| crystal | space group | theory | R at the reflectance dip [%] |
|---|---|---|---|
| Ra$_{2}$Pt$_{4}$AgGa$_{3}$ | P-4m2 | ML-DFT-r2SCAN | 40.6 |
| Sc$_{18}$Ga$_{3}$S$_{4}$N$_{2}$O$_{9}$ | I4/mmm | ML-DFT-r2SCAN | 34.2 |
| ZnAlSi$_{2}$ | P31m | ML-DFT-r2SCAN | 42.3 |
| intermetallic CaScTa₂ | I4̄ | ML-DFT-r2SCAN | 47.3 |
| GaAuSb$_{2}$ | P4/nmm | ML-DFT-r2SCAN | 66.7 |
| Sc$_{6}$GeTe$_{3}$S$_{2}$ | C2/m | ML-DFT-r2SCAN | 30.3 |
| YPd7Te2 | I4/mmm | ML-DFT-r2SCAN | 46.8 |
| Nb$_{3}$VRu$_{4}$ | R-3m | ML-DFT-r2SCAN | 57.1 |